Ti4SrO9 (Pmmn, no. 59), Ga at an interstitial site (Ga_i) by ML-r2SCAN, against HSE06's band edges -> depth of the defect's deepest level from the nearer band edge 0.7 eV
Si3B4O12 (I-43d, no. 220), H at an interstitial site (H_i) by ML-r2SCAN, against HSE06's band edges -> depth of the defect's deepest level from the nearer band edge 3.5 eV